Estimates for ideal, clean interfaces

Q: What does ML-estimated r²SCAN+rVV10 give for P-3m1 TiS<sub>2</sub>(0001)/Pnma BaH<sub>2</sub>(001)?
A: The work of separation is 0.59 J/m².

Task: estimate the ML-estimated r²SCAN+rVV10 result for P6<sub>3</sub>/mmc Hf(0001)/Pm-3m YZn(110).
Answer: work of separation 2.89 J/m²